Surrogate-model predictions

* SiC, 0 state of As on C moving with a neighbouring V_C, 3C: ML-r2SCAN migration barrier 4.74 eV
* SnO (P4/nmm), bromine migration by the interstitial mechanism, tetragonal, charge +1: ML-r2SCAN long-range migration barrier 0.74 eV
* Y2O3 (Ia-3), +5 state of interstitial As atoms, bixbyite: surrogate r2SCAN migration enthalpy 2.19 eV
* diamond-cubic carbon, interstitial vanadium diffusion, 2+ charge state: estimated r2SCAN migration barrier 2.41 eV
* GaAs (F-43m), S interstitial [+1], zinc-blende: ML-estimated r2SCAN hopping barrier for long-range diffusion 0.93 eV
* Cu2O (Pn-3m), migration of interstitial In, cuprite, charge +1: ML-predicted r2SCAN migration barrier 0.44 eV
* ZnS (F-43m), Pt migration by the interstitial mechanism, zinc-blende, charge +1: ML-r2SCAN migration barrier 0.44 eV
* Al, Te_Al–V_Al complex, fcc: surrogate r2SCAN migration energy 0.92 eV
* MgO, interstitial Ge [+4], rock-salt: surrogate r2SCAN migration barrier 2.54 eV
* ZrO2, Ta_Zr-V_Zr pair [-3], tetragonal: ML-estimated HSE06 hopping barrier for long-range diffusion 3.46 eV
* rhombohedral LiTaO3, interstitially diffusing Se, q = -2: estimated r2SCAN hopping barrier for long-range diffusion 1.16 eV
* Ga2O3, Pd_i carrying total charge +2, β-phase: surrogate r2SCAN rate-limiting migration barrier 0.79 eV
* MoS2 (P63/mmc), I migration by the interstitial mechanism, bulk 2H, charge +3: ML-estimated r2SCAN diffusion barrier 1.17 eV
* Sc2O3 (Ia-3), Be on the Sc site paired with a Sc vacancy in the -4 charge state, bixbyite: ML-predicted HSE06 rate-limiting migration barrier 1.98 eV
* orthorhombic YF3, interstitial Te in charge state 0: ML-predicted HSE06 activation energy for migration 0.73 eV
* CdTe (F-43m), vacancy-mediated bromine diffusion, zinc-blende, on Te's site, paired with a vacancy of Te, charge +2: ML-predicted HSE06 diffusion barrier 1.41 eV
* α-Al2O3, Si_i, q = +2: ML-estimated HSE06 migration energy 2.68 eV
* ZrN (Fm-3m), Y_N–V_N complex, rock-salt: ML-estimated r2SCAN energy barrier for diffusion (excluding formation) 3.8 eV
* CaF2 (Fm-3m), interstitial bromine diffusion, fluorite-type, charge +1: ML-r2SCAN hopping barrier for long-range diffusion 1.3 eV
* GaP, Nb_int in charge state +1, zinc-blende: estimated HSE06 energy barrier for diffusion (excluding formation) 1.35 eV
* InGaAs2 (P-4m2), interstitial Fe atom in the +3 charge state, ordered zinc-blende: ML-r2SCAN diffusion barrier 0.78 eV
* zinc-blende BAs, +1 state of I atom at an interstitial site: ML-r2SCAN migration energy 1.73 eV
* ZnSe (F-43m), interstitial F in charge state +1, zinc-blende: ML-estimated HSE06 energy barrier for diffusion (excluding formation) 1.67 eV
* Si3N4 (P63/m), O migration by the interstitial mechanism, β-phase, charge +2: estimated r2SCAN migration enthalpy 1.23 eV
* TaN, P(Ta) diffusing via V(Ta), WC-type: ML-predicted r2SCAN energy barrier for diffusion (excluding formation) 3.75 eV
* HfO2 (P21/c), Mn substituting Hf and migrating via a Hf vacancy in charge state -3, monoclinic: estimated r2SCAN activation energy for migration 2.88 eV
* ZnTe, vacancy-mediated Ti_Zn (V_Zn partner) with charge 0, zinc-blende: ML-predicted r2SCAN migration barrier 1.4 eV
* orthorhombic Si2N2O, interstitial In atoms in the +3 charge state: surrogate r2SCAN migration energy 0.98 eV
* germanium, vacancy-mediated Se_Ge (V_Ge partner), q = +2: surrogate r2SCAN hopping barrier for long-range diffusion 1.47 eV
* BeO (P63mc), Bi(i) in the +3 charge state, wurtzite: estimated r2SCAN kinetic barrier to long-range diffusion 2.44 eV
* ZnO (P63mc), I_O + V_O complex in the +1 charge state, wurtzite: surrogate r2SCAN long-range migration barrier 2.73 eV
* GeO2 (P42/mnm), migration of interstitial sulfur, rutile, charge +2: estimated r2SCAN rate-limiting migration barrier 1.56 eV